A fitted model's guesses for materials that may not exist (not first-principles results).

We ran ML-DFT (r2SCAN) on Bi3VO7 (space group P-1) and found that its average sound velocity is 2.10 km s⁻¹.